Surrogate-model predictions

Formula, Method, Remark, W_sep [J/m2]
bcc tantalum (110)/cubic germanium telluride (100) junction, ML-estimated r2SCAN+rVV10, this method failed a lab check: work of separation, 3.05